Neural-network predictions for real and hypothetical materials

Crystal & Functional & Valence offset (film less substrate) [eV] \\
\hline
MgO(100) (Fm-3m) grown on AlGaAs$_2$(001) (P-4m2) [zincblende (100)] & ML-r2SCAN+rVV10 with HSE06 band edges & -2.84 \\
LaOBr(001) (P4/nmm) grown on Zn$_3$P$_2$(001) (P4$_2$/nmc) & ML-r2SCAN+rVV10 with HSE06 band edges & -3.91 \\
GaAs(100) (F-43m) grown on Ca$_3$WO$_6$(001) (P2$_1$/c) & ML-r2SCAN+rVV10 with HSE06 band edges & 3.66 \\
Mg$_3$P$_2$O$_8$(011) (P2$_1$/c) grown on BeSe(110) (F-43m) & ML-r2SCAN+rVV10 with HSE06 band edges & -3.24 \\